Estimated by a model fitted to DFT

[ML-estimated HSE] beta-Si3N4, (Be_i + C_Si) complex: Eb (C_Si^{2-} + Be_i^{-} ⇌ (C_Si–Be_i)^{3-}, positive if bound) = 3.82 eV
[ML-predicted HSE] bixbyite In2O3, (Ti_In + S_O) complex: Eb (S_O^{6+} + Ti_In^{+} ⇌ (S_O–Ti_In)^{7+}, positive if bound) = -0.92 eV
[surrogate HSE] 2H-WSe2, (Be_i + O_Se) complex: Eb (neutral defects, positive if bound) = 0.27 eV
[ML-predicted HSE] BeO in P63mc, P migration by the interstitial mechanism, wurtzite, charge +3: migration barrier = 2.42 eV
[ML-HSE] HfZrO4 in Pc, (Be_i + Al_Zr) complex, chemically ordered alloy: Eb (Al_Zr^{-} + Be_i^{2+} ⇌ (Al_Zr–Be_i)^{+}, positive if bound) = 1.28 eV
[ML-predicted r²SCAN] Sc2O3 in Ia-3, Ge_i migration, bixbyite, charge state 0: migration barrier = 1.06 eV
[ML-estimated HSE] corundum (Al2O3), (Ni_Al + Mo_Al) complex: Eb (Mo_Al^{+} + Ni_Al^{-} ⇌ (Mo_Al–Ni_Al)^{0}, positive if bound) = 0.7 eV
[ML-HSE] hexagonal GaN, (Y_Ga + Be_Ga) complex: Eb (neutral defects, positive if bound) = 0.36 eV